Estimated by a model fitted to DFT

ML-r2SCAN+rVV10 gives Au (110)/BaGeF6 (10-10) (remark: this method failed a lab check: work of separation) an ideal work of separation (W_sep) of 0.3 J m-2.